Surrogate-model predictions

compound; symmetry; case; theory; remark; result
4H-silicon carbide; -; Bi–O defect pair (Bi_Si–O_Si); ML-HSE06; shallow levels aren't counted; ε(1-/1+) − Ev 2.31 eV
WSe2 (tungsten diselenide); P63/mmc, no. 194; migration of the P interstitial, bulk 2H, singly negative; estimated r²SCAN; -; migration barrier 1.12 eV
AlAs (aluminum arsenide); -; Cl–Ti defect pair (Cl_As–Ti_Al); ML-predicted HSE06; shallow levels aren't counted; ε(0/1+) − Ev 1.68 eV
ZnTe (zinc telluride); -; Hf–Ti defect pair (Hf_Zn–Ti_Zn); surrogate HSE06; -; pairing energy ((Hf_Zn–Ti_Zn)^{0} formed from Hf_Zn^{0} + Ti_Zn^{0}, energy released on pairing) 0.2 eV